## Ba1 Mg1 S4 Sn1(100) surface in P4_122
ML-r²SCAN+rVV10 results
surface energy per unit area: 0.52 J/m²

## Pm-3m LaMg(110) contact to P-6m2 InSe(0001)
ML-r²SCAN+rVV10 with HSE06 band edges results
remark: this method failed a lab check
electron barrier height: 0.67 eV

## P3_121 GeO2(10-10) deposited on I4/mmm Ca4As2O(001)
ML-r²SCAN+rVV10 results
remark: this method failed a lab check
ideal work of separation: 2.11 J/m²

## 1L SnSe2/Ir(100)
ML-r²SCAN+rVV10 with HSE06 band edges results
remark: this method failed a lab check
electron barrier height: 0.27 eV